Q: What does ML-r2SCAN meta-GGA give for the GaAs(100)–BeCu interface?
A: The interfacial energy σ is 1.36 J/m2.

Q: What does ML-r2SCAN meta-GGA give for the SiGe(100)–NbPt2 interface?
A: The interfacial energy σ is 0.19 J/m2.

Task: estimate the ML-r2SCAN meta-GGA result for the Ga2AsP(110)–HfRu interface.
Answer: interfacial energy σ 0.98 J/m2

Task: estimate the ML-r2SCAN meta-GGA result for the ZnO(000-1)–Lu interface.
Answer: interfacial energy σ -7.10 J/m2

Q: What does ML-r2SCAN meta-GGA give for the CdSe(0001)–Ni2In interface?
A: The interfacial energy σ is 0.18 J/m2.

Task: estimate the ML-r2SCAN meta-GGA result for the α-Ga2O3(0001)–α-FeSi2 interface.
Answer: interfacial energy σ -1.47 J/m2

Q: What does ML-r2SCAN meta-GGA give for the CdTe(110)–HfB2 interface?
A: The interfacial energy σ is 1.93 J/m2.

Task: estimate the ML-r2SCAN meta-GGA result for the Si(110)–LaPd5 interface.
Answer: interfacial energy σ -1.08 J/m2

Task: estimate the ML-r2SCAN meta-GGA result for the InAlP2(001)–Pt3Sn interface.
Answer: interfacial energy σ 0.07 J/m2

Q: What does ML-r2SCAN meta-GGA give for the Si(110)–Ti5Ge3 interface?
A: The interfacial energy σ is 0.45 J/m2.

Task: estimate the ML-r2SCAN meta-GGA result for Cu on AlAs(110).
Answer: interfacial energy σ 1.20 J/m2

Q: What does ML-r2SCAN meta-GGA give for BaSi on AlP(110)?
A: The interfacial energy σ is 0.11 J/m2.

Task: estimate the ML-r2SCAN meta-GGA result for Sc3Si5 on CdZnTe2(110).
Answer: interfacial energy σ 0.25 J/m2

Q: What does ML-r2SCAN meta-GGA give for RuGa on AlGaN2(000-1)?
A: The interfacial energy σ is 2.17 J/m2.

Q: What does ML-r2SCAN meta-GGA give for the 3C-SiC(110)–MgGa2 interface?
A: The interfacial energy σ is 1.92 J/m2.

Task: estimate the ML-r2SCAN meta-GGA result for ZrGa2 on GaSb(001).
Answer: interfacial energy σ 0.90 J/m2

Task: estimate the ML-r2SCAN meta-GGA result for the InP(100)–PtGa2 interface.
Answer: interfacial energy σ 0.76 J/m2

Q: What does ML-r2SCAN meta-GGA give for the c-BN(001)–IrO2 interface?
A: The interfacial energy σ is -1.76 J/m2.

Task: estimate the ML-r2SCAN meta-GGA result for the AlN(10-10)–ZrRh3 interface.
Answer: interfacial energy σ 2.03 J/m2

Task: estimate the ML-r2SCAN meta-GGA result for K on β-Ga2O3(010).
Answer: interfacial energy σ 0.17 J/m2

Q: What does ML-r2SCAN meta-GGA give for the β-Ga2O3(100)–Er interface?
A: The interfacial energy σ is -6.94 J/m2.

Q: What does ML-r2SCAN meta-GGA give for the AlGaAs2(001)–La2Sn5 interface?
A: The interfacial energy σ is -0.02 J/m2.

Task: estimate the ML-r2SCAN meta-GGA result for Hf2Ga on BeTe(001).
Answer: interfacial energy σ 0.53 J/m2

Task: estimate the ML-r2SCAN meta-GGA result for the AlN(0001)–Zr5Si3 interface.
Answer: interfacial energy σ 2.13 J/m2

Task: estimate the ML-r2SCAN meta-GGA result for NbRh on InGaAs2(110).
Answer: interfacial energy σ 0.55 J/m2

Task: estimate the ML-r2SCAN meta-GGA result for the diamond(100)–V5Si3 interface.
Answer: interfacial energy σ 4.24 J/m2

Task: estimate the ML-r2SCAN meta-GGA result for Au5Sn on InGaP2(001).
Answer: interfacial energy σ 0.26 J/m2

Q: What does ML-r2SCAN meta-GGA give for Pd3B on In2AsP(110)?
A: The interfacial energy σ is 0.22 J/m2.

Q: What does ML-r2SCAN meta-GGA give for the InGaAs2(001)–SnP3 interface?
A: The interfacial energy σ is 0.58 J/m2.

Q: What does ML-r2SCAN meta-GGA give for the CdZnTe2(110)–Nb2AlC interface?
A: The interfacial energy σ is 0.67 J/m2.

Task: estimate the ML-r2SCAN meta-GGA result for the β-Ga2O3(100)–TiPt8 interface.
Answer: interfacial energy σ 1.32 J/m2

Q: What does ML-r2SCAN meta-GGA give for the AlN(10-10)–Sc5Si3 interface?
A: The interfacial energy σ is 1.51 J/m2.